# Machine-learning estimates (not first-principles results)

Formula; Symmetry; Case; Functional; Valence band maximum below the vacuum level [eV]
Rb2TeBr6 (rubidium hexabromotellurate); P4/mnc, No. 128; (111) surface plane, from the bulk band edges; ML-r²SCAN+rVV10; 6.33